Machine-learning estimates, not calculations

SiC (P63mc), W migration by the vacancy mechanism, 4H, on Si's site, paired with a vacancy of Si, charge +2 by ML-HSE06 hybrid DFT => migration barrier 5.62 eV
β-Ga₂O₃, Cd_Ga-Cd_Ga associate by ML-HSE06 hybrid DFT (remark: shallow levels aren't counted) => transition level above valence band (-1/-2) 1.55 eV
Si, F_Si-Siᵢ associate by estimated HSE06 hybrid DFT (remark: shallow levels aren't counted) => transition level above valence band (0/-1) 0.8 eV
monoclinic HfO2 (P21/c), Lu on Hf's site next to Sn on Hf's site by surrogate HSE06 hybrid DFT (remark: shallow levels aren't counted) => transition level above valence band (0/-1) 0.58 eV
SiGe (F-43m), Ru migration by the interstitial mechanism, ordered zinc-blende, charge +1 by estimated r2SCAN meta-GGA => migration barrier 0.9 eV
anatase O₂Ti, Al_Ti-P_O associate by ML-estimated HSE06 hybrid DFT (remark: shallow levels aren't counted) => transition level above valence band (+6/+4) 1.88 eV
cubic CeO₂, V_Ce-Cᵢ associate by ML-predicted HSE06 hybrid DFT => binding energy (positive if they attract) (v_Ce(-4) + C_i(+2) → v_Ce–C_i(-2)) 4.01 eV
AsGa, Ba_Ga-Nᵢ associate by ML-predicted HSE06 hybrid DFT => binding energy (positive if they attract) (Ba_Ga(-1) + N_i(-1) → Ba_Ga–N_i(-2)) -0.09 eV
InP, F_P-F_P associate by ML-predicted HSE06 hybrid DFT (remark: shallow levels aren't counted) => transition level above valence band (+4/+2) 0.13 eV
θ-Al₂O₃, migration of the Ag interstitial, neutral charge state by ML-predicted r2SCAN meta-GGA => migration barrier 0.17 eV
bixbyite In2O3 (Ia-3), Sr on In's site next to Te on O's site by estimated HSE06 hybrid DFT => binding energy (positive if they attract) (Sr_In(-1) + Te_O(+2) → Sr_In–Te_O(+1)) 1.34 eV
CuAu-I ordered InGaAs2 (P-4m2), Ge on Ga's site next to Mg on Ga's site, an ordered alloy by surrogate HSE06 hybrid DFT => binding energy (positive if they attract) (Ge_Ga(+1) + Mg_Ga(-1) → Ge_Ga–Mg_Ga(0)) 0.26 eV
Ge, B_Ge-Fᵢ associate by ML-predicted HSE06 hybrid DFT => binding energy (positive if they attract) (B_Ge(-1) + F_i(+1) → B_Ge–F_i(0)) 0.72 eV
YOF (R-3m), Nb migration by the vacancy mechanism, rhombohedral, on Y's site, paired with a vacancy of Y, charge -1 by ML-HSE06 hybrid DFT => migration barrier 3.43 eV
alpha-quartz O₂Si (No. 154), B_Si-Cuᵢ associate by estimated HSE06 hybrid DFT (remark: shallow levels aren't counted) => transition level above valence band (0/-2) 6.86 eV
diamond-cubic C, migration of the Mn interstitial, 3+ charge state by estimated r2SCAN meta-GGA => migration barrier 2.02 eV
AlN, C_N-Nᵢ associate by surrogate HSE06 hybrid DFT (remark: shallow levels aren't counted) => transition level above valence band (-1/-2) 3.74 eV
romarchite (OSn), W_Sn-Crᵢ associate by surrogate HSE06 hybrid DFT (remark: shallow levels aren't counted) => transition level above valence band (+1/0) 0.6 eV
AlAs, migration of the Sn interstitial, 2+ charge state by ML-estimated HSE06 hybrid DFT => migration barrier 1.62 eV
HfO₄Zr (No. 7), Fe_Zr-Mg_Hf associate, compositionally ordered alloy by ML-HSE06 hybrid DFT => binding energy (positive if they attract) (Fe_Zr(0) + Mg_Hf(0) → Fe_Zr–Mg_Hf(0)) 0.79 eV
cubic Y2O3 (Ia-3), Mg on Y's site next to interstitial C by surrogate HSE06 hybrid DFT (remark: shallow levels aren't counted) => transition level below conduction band (-2/-3) 1.3 eV
GaN, F_N-Sn_Ga associate by ML-estimated HSE06 hybrid DFT => binding energy (positive if they attract) (Fermi level at mid-gap) -1.06 eV
bixbyite O₃Sc₂, migration of the Br interstitial, 1+ charge state by surrogate r2SCAN meta-GGA => migration barrier 1.54 eV
GeO2 (P3121), Br migration by the vacancy mechanism, α-quartz, on O's site, paired with a vacancy of O, charge -1 by ML-estimated HSE06 hybrid DFT => migration barrier 3.92 eV
zinc-blende AsB, V_B-mediated Nb_B diffusion, 2+ charge state by ML-estimated HSE06 hybrid DFT => migration barrier 4.18 eV
sinoite (N₂OSi₂), Al_Si-Ga_Si associate by ML-estimated HSE06 hybrid DFT (remark: shallow levels aren't counted) => transition level above valence band (+1/0) 0.15 eV
zircon (O₄SiZr), Al_Zr-Nb_Zr associate by ML-predicted HSE06 hybrid DFT (remark: shallow levels aren't counted) => transition level above valence band (-1/-2) 5.86 eV
hexagonal BN, migration of the Sr interstitial, 2+ charge state by ML-predicted r2SCAN meta-GGA => migration barrier 0.48 eV
2H-WSe2 (P63/mmc), Mg on W's site next to interstitial K by ML-estimated HSE06 hybrid DFT => binding energy (positive if they attract) (Mg_W(-3) + K_i(+1) → Mg_W–K_i(-2)) 1.25 eV
beta-N₄Si₃, Li_Si-P_N associate by ML-estimated HSE06 hybrid DFT (remark: shallow levels aren't counted) => transition level above valence band (+1/0) 1.97 eV
InGaZnO4 (P2/m), Ta on In's site next to Ta on Zn's site, an ordered alloy by ML-estimated HSE06 hybrid DFT (remark: shallow levels aren't counted) => transition level below conduction band (+5/+4) 0.97 eV
monoclinic ZrO2 (P21/c), W on Zr's site next to interstitial Cu by ML-estimated HSE06 hybrid DFT (remark: shallow levels aren't counted) => transition level below conduction band (+3/+2) 2.44 eV